Values estimated by a neural network.

a-Te-Ge-Sn (18 at.% Ge and 6 at.% Sn, balance Te) | ML-r2SCAN+rVV10 (remark: a learned potential made the glass) | average bond length d_avg 2.774 Å
amorphous Ge39As29Se32 | ML-r2SCAN+rVV10 (remark: a learned potential made the glass) | average bond length d_avg 2.465 Å
amorphous Pd41Si28Hf20Ti11 oxide | ML-r2SCAN+rVV10 (remark: a learned potential made the glass) | average bond length d_avg 1.948 Å
a-Ge-Te-Sb-As (27 at.% Te, 26 at.% Sb and 8 at.% As, balance Ge) | ML-r2SCAN+rVV10 (remark: a learned potential made the glass) | average bond length d_avg 2.675 Å